Surrogate-model predictions for real and hypothetical materials:

Calculations on a (102) slab of Sr2HfTiO6 in P4mm, No. 99 with ML-r2SCAN meta-GGA yield a specific surface energy of 1.36 J/m².

With ML-r2SCAN meta-GGA, we obtain for a (100) slab of La3Pb3Sb4 in P4/m, No. 83 a specific surface energy of 0.56 J/m².

Calculations on a (021) slab of SrLaNb2O3N3 in Pm, No. 6 with ML-r2SCAN meta-GGA yield a specific surface energy of 1.36 J/m².

Calculations on the (100) surface of Ca2La2Tm2MgSbPt4 in Pmc21 with ML-r2SCAN meta-GGA yield a specific surface energy of 0.94 J/m².